Task: estimate the ML-r2SCAN+rVV10 result for a R-3m KLaS2 (10-14)/I-42d CuInS2 (110) junction (remark: this method failed a lab check).
Answer: work of separation 0.66 J/m²

Q: What does ML-r2SCAN+rVV10 give for a-(ZrO2)0.599(TiO2)0.278(Ta2O5)0.07(SiO2)0.053 (remark: a learned potential made the glass)?
A: The formation energy is -3.45 eV/atom.

Task: estimate the ML-r2SCAN with HSE06's shift result for a-(SnO2)0.571(Al2O3)0.25(P2O5)0.179 (remark: a learned potential made the glass; this method failed a lab check).
Answer: estimated Tauc gap 3.74 eV

Q: What does ML-r2SCAN+rVV10 give for C7H16NPSi in P21/m?
A: The hole mass is 5.2 m_e.

Q: What does ML-DFT-r2SCAN give for the (001) surface of Li2SiSe2S in Cmc21?
A: The ionization potential is 5.99 eV.

Task: estimate the ML-r2SCAN+rVV10 result for a two-layer CdAl2S4 slab (remark: this method failed a lab check).
Answer: work of separation 0.307 J/m²

Task: estimate the ML-r2SCAN+rVV10 with HSE06 band edges result for interstitial H in YZn3As3 in Ama2 (in the growth that favours it most) (remark: further charges may be stable).
Answer: formation energy with Fermi level in mid gap 1.43 eV

Task: estimate the ML-r2SCAN with HSE06 band edges result for O on the La site (O_La) in La2O2(O2) in C2/m, monoclinic (in the growth that favours it most) (remark: further charges may be stable).
Answer: formation energy with Fermi level in mid gap 1.56 eV

Q: What does ML-HSE06+SOC give for the InAs–In0.6875Al0.3125As0.6875Sb0.3125 heterointerface on a (001) In0.5625Al0.4375As substrate (remark: this method failed a lab check)?
A: The hole barrier from the first layer into the second is -0.20 eV.

Q: What does ML-DFT-r2SCAN give for Hf and S on each other's sites in Hf2SeS3O16 in C2/c (charge: 0)?
A: The energy to exchange two nearby atoms is 3.37 eV.

Task: estimate the ML-r2SCANh result for Hg2Ti3O8 in P31c, trigonal.
Answer: static dielectric constant 46.0

Task: estimate the ML-r2SCAN with HSE06's shift result for a-(SiO2)0.611(CaO)0.278(Al2O3)0.111 (remark: a learned potential made the glass; this method failed a lab check).
Answer: estimated Tauc gap 6.58 eV

Task: estimate the ML-r2SCAN+U result for C2FeReO6 in P21/c, monoclinic.
Answer: mean electron effective mass 6.7 electron masses

Task: estimate the ML-r2SCAN+rVV10 result for amorphous Sn63P23Te14 oxide (remark: a learned potential made the glass).
Answer: Young's modulus 82 GPa

Task: estimate the ML-r2SCAN+rVV10 result for Ba4AgSb3O12 in Im-3m, cubic.
Answer: mean electron effective mass 0.28 electron masses

Task: estimate the ML-DFT-HSE06 result for a substitutional Cu impurity at the Ag site (Cu_Ag) in Ag2CdSiTe4 in I-42m, tetragonal (remark: further charges may be stable).
Answer: transition level above valence band (+1/0) 0.05 eV

Task: estimate the ML-r2SCAN+rVV10 result for a-(SiO2)0.969(Nb2O5)0.031 (remark: a learned potential made the glass).
Answer: formation energy -2.97 eV/atom

Q: What does ML-DFT-HSE06 give for Li4Ta3NbO12 in R3, rhombohedral?
A: The electronic permittivity is 4.37.

Task: estimate the ML-r2SCAN+rVV10 result for ZnGa2GeN4 in I-42m, tetragonal.
Answer: bulk modulus 197 GPa

Q: What does ML-DFT-r2SCAN give for W2Ti3As in P63/mmc, hexagonal?
A: The estimated band gap is 0.00 eV.

Task: estimate the ML-DFT-r2SCAN result for the (110) ZnNi3Te4 surface in I4/mmm, tetragonal.
Answer: work function 4.78 eV

Q: What does ML-DFT-HSE06 give for C20H20Br2ScN4O4 in P-1, triclinic?
A: The estimated band gap is 3.19 eV.

Q: What does ML-r2SCAN+U give for CsRbUTaV4O16 in C2/c, monoclinic?
A: The mean electron effective mass is 2.67 electron masses.

Q: What does ML-DFT-r2SCAN give for KCdZn2(BO3)2F in P-31c, trigonal (remark: without LO-TO splitting)?
A: The highest zone-center phonon frequency is 1290 cm⁻¹.

Q: What does ML-r2SCAN+rVV10 give for a two-layer MnSb2F12 slab (remark: this method failed a lab check)?
A: The work of separation is 0.279 J/m².

Task: estimate the ML-HSE06 with spin-orbit coupling where it matters, over all directions result for NdYSc2O6 in R3, rhombohedral.
Answer: mean electron effective mass 1.81 electron masses

Q: What does ML-DFT-HSE06 give for Gd3In8Ru4O24 in Cm, monoclinic?
A: The hole mass is 4.9 m_e.

Task: estimate the ML-DFT-r2SCAN result for YH2 on BeTe(110).
Answer: interface energy -0.35 J/m²

Task: estimate the ML-r2SCAN with HSE06 band edges result for a substitutional N impurity at the P site (N_P) in BaP10 in Cmc21, orthorhombic (in the growth that favours it most) (remark: further charges may be stable).
Answer: formation energy with Fermi level in mid gap 1.17 eV

Q: What does ML-DFT-r2SCAN give for MgHgSi2As4 in I-4, tetragonal?
A: The electronic permittivity by r2SCAN is 11.5.

Q: What does ML-DFT-r2SCAN give for a neutral Se vacancy defect (Vac_Se) in Cu2Se3 in C2, monoclinic (Se-rich)?
A: The formation energy is 0.83 eV.

Q: What does ML-HSE06, on the structure from r2SCAN+U give for V4Cu3SnO13 in Ccc2, orthorhombic?
A: The electronic permittivity is 5.66.